Neural-network predictions (not first-principles results).

crystal  symmetry  case  functional  remark  (+1/0) thermodynamic transition level above the valence band edge [eV]
CsZnP  P63/mmc  Cs vacancy  ML-r2SCAN with HSE06 band edges  further charges may be stable  0.01
Li2Ti6O13  C2/m  F on O's site  ML-r2SCAN with HSE06 band edges  further charges may be stable  3.91
Li₂C₂  Immm, #71  substitutional vanadium impurity at the lithium site  ML-r2SCAN with HSE06 band edges  further charges may be stable  3.69
KMgSIBr₃  P1, #1  vacancy on the bromine sublattice (V_Br)  ML-hybrid DFT (HSE06)  further charges may be stable  1.41
TiO₂  I4₁/amd, #141  substitutional fluorine impurity at the oxygen site (F_O)  ML-DD-RSH-CAM  further charges may be stable  4.34
AgZn₂InS₄  I-42m, #121  substitutional vanadium impurity at the zinc site  ML-hybrid DFT (HSE06)  further charges may be stable  1.44
SiSeS  Cmmm, #65  substitutional carbon impurity at the silicon site (C_Si)  ML-r2SCAN+rVV10 with HSE06 band edges  further charges may be stable  0.26
Ra3TeO6  R-3  interstitial Ra  ML-r2SCAN with HSE06 band edges  further charges may be stable  3.59
ScVO₄  Cmcm, #63  substitutional nitrogen impurity at the oxygen site (N_O)  ML-hybrid DFT (HSE06)  further charges may be stable  1.25
ZrAuIn  F-43m, #216  substitutional boron impurity at the indium site (B_In)  ML-hybrid DFT (HSE06)  further charges may be stable  0.07
InO₂  P2₁/c, #14  oxygen self-interstitial (Oᵢ)  ML-DD-RSH-CAM  further charges may be stable  1.66
Ga₂AsP  R3m, #160  lithium interstitial defect (Liᵢ)  ML-hybrid DFT (HSE06)  further charges may be stable  1.92